Values estimated by a neural network for possibly hypothetical materials:

When the AlAs(110)/SrS(100) interface is calculated with ML-r²SCAN+rVV10 with HSE06 band edges, the VBO (AlAs − SrS) is 1.03 eV.